Approximate values from a learned model:

We ran ML-HSE06 on a zirconium dopant on a scandium site in A-type Sc₂O₃ (remark: further charges may be stable) and found that its (+/0) level relative to the valence band maximum is 4.9 eV.
When a dilute Sb solute in Au (space group Fm-3m) is calculated with ML-r2SCAN, the solution enthalpy referenced to the pure solute element is 0.6 eV.